# Surrogate-model predictions for possibly hypothetical materials

Compound & Symmetry & Case & Theory & Remark & Result \\
\hline
Zn(0001) on La2SiO5(−101) (X1 oxyorthosilicate structure) & - & - & ML-r2SCAN+rVV10 with HSE06 band edges & - & electron barrier 2.67 eV \\
single-layer SnO on a Pd(100) electrode & - & - & ML-r2SCAN+rVV10 with HSE06 band edges & this method failed a lab check & electron barrier 2.08 eV \\
Ba$_3$GaN$_3$ & #176 & gallium antisite on the barium site & ML-HSE06 & further charges may be stable & transition level above valence band (+1/0) 1.15 eV \\
CaYAgTe3 & Pnma & - & ML-r2SCAN+rVV10 & - & predicted band gap 1.08 eV \\
a-Se$_{0.56}$Te$_{0.28}$As$_{0.16}$ & - & - & ML-r2SCAN with HSE06's shift & a learned potential made the glass; this method failed a lab check & predicted Tauc gap 0.97 eV \\
Ga$_{24}$TiSi$_5$O$_{48}$(100) slab & #10 & - & ML-r2SCAN & - & ionization energy 7.43 eV \\
amorphous silicon aluminum yttrium oxynitride (Si$_{0.53}$Al$_{0.34}$Y$_{0.13}$O$_{0.846}$N$_{0.613}$) & - & - & ML-r2SCAN+rVV10 & a learned potential made the glass & formation energy -2.32 eV/atom \\
SrAg$_2$Si$_2$(101) slab & #139 & - & ML-r2SCAN & - & surface energy 1.02 J/m² \\
MgH$_4$C$_4$O$_6$ & #15 & - & ML-r2SCAN & - & electronic permittivity by r2SCAN 2.44 \\
AlGaAs$_2$(001)/Ta$_5$B$_6$ interface & - & - & ML-r2SCAN with HSE06 band edges & this method failed a lab check & electron barrier 0.94 eV \\
GaZr–HfO$_2$ interface, interfacial oxygen 4.5 nm⁻² & - & - & ML-r2SCAN & a learned potential made the glass; this method failed a lab check & effective work function 3.83 eV \\
Ag$_3$PoF$_7$ & #87 & - & ML-r2SCAN & - & hole mass 11.1 m_e \\
LiCuRh6S12 & Imm2 & - & ML-r2SCAN+rVV10 & - & bulk modulus 116 GPa \\
BaGa$_3$Al(112) slab & #107 & - & ML-r2SCAN & - & work function 3.56 eV \\
SrCaVF$_6$ & #163 & - & ML-HSE06 & - & electronic permittivity 2.04 \\
Pm-3n Mo3Ge(100) on Pnma Sr2Si(100) & - & - & ML-r2SCAN+rVV10 & this method failed a lab check & work of separation 1.93 J/m² \\
ZnGeP$_2$ (zinc germanium phosphide) & #122 & terbium substitutional on germanium & ML-r2SCAN with HSE06 band edges & further charges may be stable; 4f levels left out & transition level above valence band (0/-1) 0.16 eV \\
Cd2GeSnAs4 & C2 & - & ML-HSE06 & - & predicted band gap 0.40 eV \\
C12SCl10 & P-1 & - & ML-HSE06 & - & predicted band gap 3.29 eV \\
Li$_4$AcThH$_{16}$IrRh & #2 & - & ML-r2SCAN & - & electron effective mass 0.81 electron masses \\
SrZr0.75Sn0.25O3/PbSnO3 on Sr0.5Pb0.5HfO3(001) & - & - & an ML model of a dielectric-dependent hybrid+SOC & this method failed a lab check & hole barrier from the first layer into the second -1.07 eV \\
C12H16N2OSe & P-1 & - & ML-r2SCAN+rVV10 & - & hole mass 8.1 m_e \\
Zn24CrO47 & P1 & (001) surface & ML-PBEsol & - & surface energy 0.51 J/m² \\
La2Zr3Cr10 & Fd-3m & (311) surface & ML-r2SCAN+rVV10 & - & work function 3.36 eV \\
Mg2Au4Sn & I4/mmm & (101) surface & ML-r2SCAN & - & work function 4.42 eV \\
Si$_{1-x}$Ge$_x$ (x = 0.125)–GaAs$_{1-x}$Sb$_x$ (x = 0.625) heterointerface (substrate: Si(110)) & - & - & ML-HSE06+SOC & this method failed a lab check & hole barrier from the first layer into the second -1.10 eV \\
V$_{24}$Co$_{14}$Pt$_5$Rh$_{21}$ & #119 & - & ML-r2SCAN & - & formation energy -0.36 eV per atom \\
Mn2HfO4 & I4/mmm & Mn on Hf's site, in the growth that favours it most & ML-r2SCAN with HSE06 band edges & further charges may be stable & formation energy with Fermi level in mid gap 0.29 eV \\
Zn$_{0.8125}$Cd$_{0.1875}$S$_{0.625}$Se$_{0.375}$–Si$_{1-x}$Ge$_x$ (x = 0.75) heterointerface (substrate: Si$_{0.75}$Ge$_{0.25}$(110)) & - & - & ML-HSE06+SOC & this method failed a lab check & hole barrier from the first layer into the second -1.69 eV \\
a-SiO$_2$/(Ac,Y)O$_x$/a-HfO$_2$ (Ac:Y = 75:25 in the interlayer) & - & - & ML-r2SCAN & a learned potential made the glass; this method failed a lab check; the HfO2 is largely crystalline & threshold shift -0.562 V \\
Mg$_5$TeAs$_4$ & #139 & - & ML-r2SCAN & - & bulk modulus 57 GPa \\
MgI$_2$(0001) (P$\bar{3}$m1) with a NiSi$_2$(111) (Fm$\bar{3}$m) overlayer, fit 2 & - & - & ML-r2SCAN+rVV10 & this method failed a lab check & work of separation 0.25 J/m² \\